Every entry in this file is a machine-learned estimate of what the listed functional would return, not a calculated or measured result. Some random noise has been added.

Within the ML-predicted HSE06 approximation, the neutral-state binding energy for substitutional Hf and one Ag atom in an interstitial position in adjacent positions in the Si lattice takes the value 2.29 eV.
The ML-predicted HSE06 data give the interstitial-to-cluster binding energy for the GaV complex in silicon with Zr at an interstitial site attached (remark: all defects neutral) as 3.3 eV.
Note on interstitial Cu bound to a single Be4V defect in germanium: capture energy (drop in energy on adding one neutral interstitial to the neutral cluster) with ML-predicted HSE06 is about 1.71 eV.
Q: What is the ML-predicted HSE06 defect binding energy (pair and separate parts all uncharged, positive means bound) for the nearest-neighbour configuration of the Ge-on-Si substitution and a substitutional Al atom in Si (Fd-3m)? A: 0.40 eV.
Property: stepwise interstitial binding energy; system: one B atom in an interstitial position bound to a vacant site bordered by three As in substitutional positions in germanium (remark: all defects neutral); ML-predicted HSE06 value: 4.1 eV.
Next is the dopant-decorated vacancy Sb2V in Si (Fd-3m) after capturing the Mn interstitial, where ML-predicted HSE06 puts the trapping energy (energy released when the neutral cluster binds one more neutral interstitial) at 2.5 eV.
Result for substitutional Al immediately neighbouring an extra Ti atom between lattice sites in Si (Fd-3m) (remark: all defects neutral), ML-predicted HSE06 level, defect-defect binding energy: 1.74 eV.
For substitutional Fe on the Si site adjacent to W occupying one Si site in SiGe (F-43m), the binding energy (energy released when two neutral defects form a neutral pair) at the ML-predicted HSE06 level of theory is 0.67 eV.
Property: binding energy; system: the first-neighbour pair formed by the C interstitial and Zn substituting for Ge in Ge (Fd-3m) (remark: all defects neutral); ML-predicted HSE06 value: 1.53 eV.
Here the cluster binding energy (isolated neutral vacancy and dopants minus the neutral cluster) for the SeSi2V complex in Ge is given by ML-predicted HSE06 as about 2.76 eV.
For reference, the ML-predicted HSE06 defect-pair binding energy (all species neutral, positive for attraction) for the Sb_Si substitutional defect immediately neighbouring the Au-on-Si substitution in SiGe, ordered as zinc blende (the real alloy is random) is 1.25 eV.
If ML-predicted HSE06 is used for a defect pair in SiGe with Re on the Si sublattice next to the N_i defect, the resulting pairing energy (isolated neutral defects minus neutral pair, positive if bound) is 1.90 eV.
Here the pair dissociation energy (energy needed to split the neutral pair into isolated neutral defects) for SiGe, ordered as zinc blende (the real alloy is random) with vanadium substituting for Ge sitting right next to one vanadium atom in place of a host Ge atom is given by ML-predicted HSE06 as 0.2 eV.
Checked the ML-predicted HSE06 binding energy (cost of moving the two defects far apart, all species neutral) for germanium containing one Co atom in place of a host Ge atom and the Hf interstitial as nearest neighbours and got 2.6 eV.
What does ML-predicted HSE06 give for the neutral-interstitial binding energy of the C3V cluster in silicon with an extra Al atom between lattice sites attached? 6.4 eV.
Property: attachment energy (one extra neutral interstitial joining a neutral cluster, positive if bound); system: the defect in germanium made by adding the Pd_i defect to a vacancy whose nearest neighbours include two Mg; ML-predicted HSE06 value: 2.07 eV.
For the binding energy (energy released when two neutral defects form a neutral pair) for the nearest-neighbour configuration of an interstitial C atom and Ba occupying one Ge site in SiGe, ordered as zinc blende (the real alloy is random), the ML-predicted HSE06 value is 1.90 eV.
For an interstitial Ni atom added to a vacant site bordered by two Zn in substitutional positions in silicon (remark: all defects neutral), ML-predicted HSE06 gives the incremental interstitial binding energy as about 2.3 eV.
